CdSn2O2BrCl [Cm, monoclinic] was studied in ML-r2SCAN+rVV10, where its hole eff. mass equals 1.31 m_e. Ba6IrPdPt2 [R3] was studied in ML-r2SCAN, where its incompressibility equals 28.2 GPa. Within ML-r2SCAN+rVV10 with HSE06 band edges, a platinum silicide (101) contact on SrMg2N2 (0001) (remark: this method failed a lab check) is found to have an n-type Schottky barrier of 1.75 eV. Au2VO4 [P-1, triclinic] was studied in ML-PBEsol+U (remark: without LO-TO splitting), where its ω_max(Γ) equals 842 cm-1. a two-layer CuN2Br2O6F6 slab was studied in ML-r2SCAN+rVV10 (remark: this method failed a lab check), where its interlayer separation energy equals 0.233 J/m^2. Within ML-r2SCAN, Pd6CN3(312) surface [I422, tetragonal] is found to have a work function φ of 4.91 eV. Within ML-r2SCAN+rVV10, KPrS2 (10-14) with a tin dioxide (100) overlayer, fit 2 (remark: this method failed a lab check) is found to have a work of interfacial separation of 0.77 J/m^2. Within an ML model of a dielectric-dependent hybrid + spin-orbit coupling, Ag0.5K0.5NbO3/KNb0.5Ta0.5O3 (substrate: NaTaO3(001)) (remark: this method failed a lab check) is found to have a conduction band step from the first layer to the second layer of 0.17 eV. La4ZrUPdS11 [P21/c] was studied in ML-r2SCAN, where its electron effective mass m* equals 11.0 m_e. Within ML-r2SCAN+rVV10, MgHg3As16 [P-1] (remark: without LO-TO splitting) is found to have an ω_max(Γ) of 285 cm-1. Within ML-r2SCAN, non-crystalline NiGeSiS (atomic ratio Ni:Ge:Si:S = 19:30:25:26) (remark: a learned potential made the glass) is found to have a static dielectric constant of 15.9. Within ML-r2SCAN, a neutral oxygen vacancy defect (v_O) in LaYGa2O6 [Pmn21, orthorhombic] (O-rich chemical potentials) is found to have a ΔEf of 5.70 eV. Within ML-HSE06, the (011) surface of SrYCuSe3 [Cmcm] (from the bulk band edges) is found to have an E_vac − E_VBM of 5.98 eV. Within ML-r2SCAN, Mg8Ta2ZnCu3Pd4 [I422, tetragonal] is found to have a rigidity modulus of 43.8 GPa. Within ML-r2SCAN, amorphous Si64Ta26Sc10 oxide (remark: a learned potential made the glass) is found to have a per-atom formation energy of -2.98 eV atom⁻¹. V4Al5 [C2/m] was studied in ML-r2SCAN, where its rigidity modulus equals 85 GPa.